Estimates from a network trained on simulations (not simulated directly)

At the ML-r²SCAN level, V6CuS2 [#12] shows a Drude plasma frequency of 2.43 eV. According to ML-r²SCAN, Au(AsF6)F [#160] has an ion-clamped dielectric constant (r²SCAN) of 2.64. At the ML-r²SCAN level, Ca2BeAs2 [#139] shows an optical dielectric constant of 8.4. According to ML-r²SCAN+rVV10 with HSE06 band edges, the orthorhombic perovskite-structured CaTiO3(001)–RuAl(110) interface has an n-type SBH of 0.22 eV. At the ML-r²SCAN+rVV10 level, glassy Si0.66P0.34O0.75N0.95 (remark: a learned potential made the glass) shows a Young's modulus of elasticity of 158 GPa. According to ML-r²SCAN, dilute-limit Se incorporation in Cu has an enthalpy of dissolution of the solute from its elemental form of 0.71 eV. At the ML-r²SCAN with HSE06 band edges level, Nb2AlC on Ga2AsSb(110) (remark: this method failed a lab check) shows an n-type SBH of -0.07 eV. According to ML-r²SCAN, MgZn2Al [#38] has a modulus of rigidity of 29.4 GPa. According to ML-r²SCAN, GeOSe [F-43m] has an optical dielectric constant of 4.91. At the ML model of the study of adsorption in HSE06 (starting from r²SCAN+rVV10's structures) level, CaRuPt2As2(0001) [#194] shows an Ead of H using HSE06 of -0.41 eV. At the ML-r²SCAN+rVV10 level, glassy Ge12Sb68S20 (at.%) (remark: a learned potential made the glass) shows a Young's modulus of elasticity of 31.9 GPa. At the ML-r²SCAN level, a neutral Se vacancy defect in Y4Se5 [#55] (in the selenium-rich limit) shows an energy of formation of 4.53 eV. According to ML-r²SCAN, ZrSc5In6Cu7 [#40] has an estimated electronic band gap of 0.00 eV. At the ML-HSE06+SOC level, the Ga0.3125Al0.6875P/In0.3125Al0.6875As0.125P0.875 interface, strained to GaP (001) (remark: this method failed a lab check) shows an Ec(In0.3125Al0.6875As0.125P0.875) - Ec(Al0.6875Ga0.3125P) of -0.08 eV. According to an ML model of a dielectric-dependent hybrid+SOC, the β-In0.25Al0.75GaO3/β-AlLuO3 interface, strained to β-Al1.5In0.25Ga0.25O3 (010) (remark: this method failed a lab check) has an Ec(β-AlLuO3) - Ec(β-Al0.75In0.25GaO3) of 1.73 eV. At the ML-r²SCAN with HSE06 band edges level, a Re atom occupying a Mo lattice site in Mg2Mo3O8 [#186] (remark: further charges may be stable) shows a (0/1+) thermodynamic transition level above the valence band edge of 1.35 eV.